| Compound | Symmetry | Functional | Result |
|---|---|---|---|
| Hf7ZrO16 (102) | P-42m | ML-r²SCAN | ionisation energy 6.9 eV |
| ZnCd3Br2Cl6 | P2/c | ML-r2SCAN+rVV10 | conduction-band effective mass 0.3 m0 |